Formula	Symmetry	Case	Functional	Remark	Result
Mg21Al2O24	R3	H(i)	ML-HSE06	further charges may be stable	charge-state transition level (0/+1) referenced to the VBM 4.77 eV
Fm-3m Cs2TeCl6(110) on Cmcm DyCl3(021)	-	-	ML-r²SCAN+rVV10 with HSE06 band edges	4f levels left out	E_v(Cs2TeCl6) - E_v(DyCl3) 0.97 eV